Surrogate-model predictions

Pd on Si's site next to Pd on Si's site in diamond cubic Si (space group Fd-3m) was studied in ML-estimated HSE, where its binding energy E$_{b}$ (Fermi energy at the valence band edge, energy released on pairing) equals 0.79 eV.

A Mo dopant on an Al site complexed with a Si dopant on an Al site (MoAl–SiAl) in alpha-aluminum(III) oxide was studied in estimated HSE, where its binding energy E$_{b}$ ((Mo$_{\mathrm{Al}}$–Si$_{\mathrm{Al}}$)$^{1-}$ formed from Mo$_{\mathrm{Al}}^{2-}$ + Si$_{\mathrm{Al}}^{1+}$, energy released on pairing) equals 1.57 eV.